Estimates from a network trained on simulations (not simulated directly)

We ran ML-r2SCAN on Na<sub>3</sub>MgC<sub>2</sub>O<sub>6</sub>Br (P-1) and found that its ε(0) is 6.22.
We ran ML-r2SCAN and r2SCAN+rVV10 on CaKCl<sub>3</sub> (Cmcm) and found that its ε(0) is 6.6.
When CrSm<sub>6</sub>O<sub>12</sub> (R-3) is calculated with ML-r2SCAN and HSE06, the ε(0) is 30.9.
We ran ML-r2SCAN and r2SCAN+rVV10 on Bi<sub>4</sub>Sn<sub>2</sub>TlK<sub>3</sub>S<sub>12</sub> (C2/c) and found that its ε(0) is 28.4.
We ran ML-r2SCAN+U, with HSE06's ε∞ on Fe<sub>3</sub>Ga<sub>3</sub>La<sub>4</sub>O<sub>15</sub> (Pmmn) and found that its ε(0) is 28.7.
When NaZn(SiO3)(OK) (Pc) is calculated with ML-r2SCAN, the ε(0) is 6.9.
We ran ML-r2SCANh on Gd6MoO12 (R-3) and found that its ε(0) is 28.4.
We ran ML-r2SCAN and r2SCAN+rVV10 on HgRb<sub>3</sub>CsS<sub>3</sub> (R3c) and found that its ε(0) is 6.8.